PrBiO$_{3}$ in C2/c by ML-r²SCAN -> integrated molar absorption coefficient of the strongest IR band 706 km/mol